The following values are all machine-learning estimates of the named functional's results, rather than calculations or measurements. Some random noise has been added.

For an interstitial Mn atom placed at the ZrGe2-on-Si(001) interface (remark: an idealized interface), we find the ML-r2SCAN best-site segregation energy to be -1.8 eV.
We report the ML-HSE06 pair binding energy for Te substituting for S and Be at a site normally held by Mo on neighbouring sites in bulk 2H-MoS2 (remark: all defects neutral) as 0.8 eV.
In ML-HSE06, the neutral-state binding energy associated with the F_i defect and Si at a site normally held by O in adjacent positions in the β-Ga2O3 lattice is 2.4 eV.
Our ML-HSE06 estimate of the binding energy of the added interstitial for the Cu interstitial added to a vacancy whose nearest neighbours include two C in Si (Fd-3m) (remark: all defects neutral) is about 3.5 eV.
If ML-HSE06 is used for a vacancy on the W sublattice in bulk 2H-WS2 after capturing Na at an interstitial site (remark: all defects neutral), the resulting defect-defect binding energy is 1.3 eV.
The ML-r2SCAN+rVV10 functional places the relaxed separation energy per unit area for the Ni(001)/Y2SiO5(-111) (X2 oxyorthosilicate structure) junction incorporating an amount of C equivalent to 0.69 ML (remark: this method failed a lab check: a work of adhesion's change between two substrates) at about 1.4 J/m2.
The ML-HSE06 result for the neutral-pair binding energy (positive when the pair is more stable than its separate neutral parts) of MgO (Fm-3m) containing the Hf interstitial and the Zn interstitial as nearest neighbours is 3.9 eV.
At the ML-HSE06 level, the total association energy (energy released when the vacancy and all dopants come together, all species neutral) for a vacancy with one In and two P on neighbouring lattice sites in Ge is about 3.8 eV.
For the binding energy (drop in energy from two distant neutral defects to one neutral pair) of Au substituting for Ge with interstitial Pt as its nearest neighbour in SiGe, ordered as zinc blende (the real alloy is random), ML-HSE06 yields about 1.3 eV.
Applied to an interface holding 12.1 atoms of B per square nanometre between Pb(001) and NiSi(011) (MnP structure) (remark: this method has passed no lab check, and failed one on pairs that react), ML-r2SCAN+rVV10 gives the relaxed work of adhesion as 1.0 J/m².
System: SiGe, ordered as zinc blende (the real alloy is random) with the Li-on-Ge substitution sitting right next to the W-on-Ge substitution; functional: ML-HSE06; binding energy (neutral pair relative to its separate neutral parts, positive if bound): 0.83 eV.
Result for Zn at an interstitial site in the interfacial region of Al (fcc)/SiGe(110) (remark: an idealized interface), ML-r2SCAN level, minimum segregation energy (interface minus semiconductor interior, at the most favourable site): -1.5 eV.
According to ML-HSE06, the pair binding energy (energy of the isolated neutral defects minus that of the neutral pair) for the Te-on-Se substitution directly beside one Pt atom in place of a host Zn atom in ZnSe equals 0.6 eV.
For a system consisting of Ge containing one Co atom in an interstitial position attached to a dopant-vacancy complex of composition GaV (remark: all defects neutral), the ML-HSE06 binding energy of the added interstitial is 3.06 eV.
